amorphous Si86La14 oxynitride with 53% N | ML-r2SCAN (remark: a learned potential made the glass) | static relative permittivity εr 9
amorphous Sn39W36Ga25 oxide | ML-r2SCAN (remark: a learned potential made the glass) | static relative permittivity εr 11